Machine-learning estimates, not calculations

At the ML-predicted HSE06 level, Mg on C's site next to interstitial O in 4H-SiC (P63mc) (remark: shallow levels aren't counted) shows an ε(1+/2+) − E_v of 0.74 eV.
At the ML-HSE06 level, the complex formed by a Li-for-Hf substitution and a Nb-for-Hf substitution (Li_{Hf}–Nb_{Hf}) in monoclinic HfO₂ (remark: shallow levels aren't counted) shows an ε(2−/0) − E_v of 1.48 eV.